Output of a DFT surrogate.

According to ML-r2SCAN+rVV10 with HSE06 band edges, Ca on Cu's site in Ca2Cu2US5 (C2/m) (remark: further charges may be stable) has a trap level Et − Ev (0/1−) of 1.9 eV.